Surrogate-model predictions

[ML-predicted r²SCAN+rVV10] fcc aluminum(100) with a cubic rhodium silicide (100) overlayer: work of separation = 2.62 J/m²